Learned estimates of DFT results for known or invented materials:

At the ML-r2SCAN with HSE06 band edges level, Y$_{2}$Au deposited on ZnTe(001) (remark: this method failed a lab check) shows a Φ$_{Bn}$ of 0.68 eV.

At the ML-r2SCAN with HSE06 band edges level, Hf$_{3}$Si$_{2}$ deposited on AlGaN$_{2}$(0001) (remark: this method failed a lab check) shows a Φ$_{Bn}$ of 0.76 eV.

According to ML-r2SCAN with HSE06 band edges, WNi$_{4}$ deposited on 3C-SiC(110) (remark: this method failed a lab check) has a Φ$_{Bn}$ of 0.67 eV.

At the ML-r2SCAN with HSE06 band edges level, RuO$_{2}$ deposited on N-terminated diamond(111) (remark: this method failed a lab check) shows a Φ$_{Bn}$ of 2.83 eV.

According to ML-r2SCAN with HSE06 band edges, NiZn deposited on GaN(0001) (remark: this method failed a lab check) has a Φ$_{Bn}$ of 1.04 eV.

According to ML-r2SCAN with HSE06 band edges, Ni2Ge on diamond(110) (remark: this method failed a lab check) has a Φ$_{Bn}$ of 4.23 eV.

At the ML-r2SCAN with HSE06 band edges level, Ti$_{2}$AlN deposited on Ge(111) (remark: this method failed a lab check) shows a Φ$_{Bn}$ of 0.48 eV.

At the ML-r2SCAN with HSE06 band edges level, La$_{5}$Si$_{3}$ deposited on H-terminated diamond(001) (remark: this method failed a lab check) shows a Φ$_{Bn}$ of 3.49 eV.

According to ML-r2SCAN with HSE06 band edges, YIn3 on c-BN(001) (remark: this method failed a lab check) has a Φ$_{Bn}$ of 3.18 eV.

At the ML-r2SCAN with HSE06 band edges level, Ca$_{2}$N deposited on diamond(001) (remark: this method failed a lab check) shows a Φ$_{Bn}$ of 4.24 eV.

According to ML-r2SCAN with HSE06 band edges, Ca2N on AlGaN2(0001) (remark: this method failed a lab check) has a Φ$_{Bn}$ of 0.96 eV.

At the ML-r2SCAN with HSE06 band edges level, YNi$_{3}$ deposited on AlGaAs$_{2}$(001) (remark: this method failed a lab check) shows a Φ$_{Bn}$ of 0.55 eV.

At the ML-r2SCAN with HSE06 band edges level, CuS2 on InGaP2(001) (remark: this method failed a lab check) shows a Φ$_{Bn}$ of 0.81 eV.

According to ML-r2SCAN with HSE06 band edges, YTe deposited on InAlAs$_{2}$(001) (remark: this method failed a lab check) has a Φ$_{Bn}$ of 0.37 eV.

At the ML-r2SCAN with HSE06 band edges level, Ti$_{2}$Ga deposited on SiGe(110) (remark: this method failed a lab check) shows a Φ$_{Bn}$ of 0.52 eV.

According to ML-r2SCAN with HSE06 band edges, LaOs$_{2}$ deposited on c-BN(110) (remark: this method failed a lab check) has a Φ$_{Bn}$ of 2.08 eV.

According to ML-r2SCAN with HSE06 band edges, Cu2As on c-BN(110) (remark: this method failed a lab check) has a Φ$_{Bn}$ of 2.68 eV.

At the ML-r2SCAN with HSE06 band edges level, MgEr deposited on AlGaAs$_{2}$(001) (remark: this method failed a lab check; 4f levels left out) shows a Φ$_{Bn}$ of 0.52 eV.

According to ML-r2SCAN with HSE06 band edges, K on 6H-SiC(0001) (remark: this method failed a lab check) has a Φ$_{Bn}$ of 0.68 eV.

According to ML-r2SCAN with HSE06 band edges, Ta$_{3}$B$_{4}$ deposited on AlN(0001) (remark: this method failed a lab check) has a Φ$_{Bn}$ of 2.83 eV.

At the ML-r2SCAN with HSE06 band edges level, ScRu deposited on AlSb(001) (remark: this method failed a lab check) shows a Φ$_{Bn}$ of 0.85 eV.

According to ML-r2SCAN with HSE06 band edges, Pd$_{3}$Sn deposited on 4H-SiC(000$\bar{1}$) (remark: this method failed a lab check) has a Φ$_{Bn}$ of 1.06 eV.

According to ML-r2SCAN with HSE06 band edges, YC$_{2}$ deposited on Ga$_{2}$AsP(001) (remark: this method failed a lab check) has a Φ$_{Bn}$ of 0.89 eV.

According to ML-r2SCAN with HSE06 band edges, MgRh deposited on AlN(10$\bar{1}$0) (remark: this method failed a lab check) has a Φ$_{Bn}$ of 2.99 eV.